Estimates, from a fitted model

For each compound: ML-estimated volume per atom [Å³]; ML-estimated linear coefficient of thermal expansion [×10⁻⁶ K⁻¹]; ML-estimated temperature of fusion [kelvins]; ML-estimated Vickers hardness H_V [GPa]
Hg₄As₂Br₃ (No. 205), 27.7 27.6 586 0.77
Mn₅Al₆Bi₁₀P, 26.3 13.6 828 1.7
CsLiCl2, 28.1 44.6 776 0.37
Ba2NaCaF7 (Fd-3m), 16.13 23.3 1355 1.8
Rb₂SeBr₆, 32.4 40.7 875 0.79
CePd₀.₈₅Y₀.₁₅Mg, 24.5 15.4 1056 2.7
MnH₉Pd₂I₃N₂, 16.20 21.7 615 1.5
KIH₁₀C₄Se₂F₆, 13.32 32.2 374 1.0